# Output of a DFT surrogate (not simulated directly)

When Ti3TaLa3Ge7C3 (C2, No. 5) is calculated with ML-r²SCAN, the RMS Fermi velocity is 3.36 ×10⁵ m/s. When Au2Pt3Zn6AlLa3 (P21/m, No. 11) is calculated with ML-r²SCAN, the RMS Fermi velocity is 4.65 ×10⁵ m/s.